Surrogate-model predictions (not calculations):

Calculations on the (001) face of In<sub>2</sub>ZrS<sub>5</sub> [Pnma, No. 62] (from the bulk band edges) with ML-DFT (r2SCAN) yield a conduction band minimum below the vacuum level of 5.09 eV.